formula, space group, method, estimated bandgap [eV]
RbLaSiTe4, P213, ML-G0W0 with spin-orbit coupling, 2.57
Ba2CoRhTe6, Fm-3m, ML-HSE06 hybrid DFT, 0.00
ordered RbMg0.5Cd0.5As, P-4m2, ML-HSE06 hybrid DFT, 1.18
K4EuInAsBrO5, P-1, ML-HSE06 hybrid DFT, 1.63